# Learned estimates of DFT results for known or invented materials (not first-principles results)

We ran ML-r2SCAN with HSE06 band edges on TaV2 on SiGe (110) (remark: this method failed a lab check) and found that its electron barrier is 0.6 eV.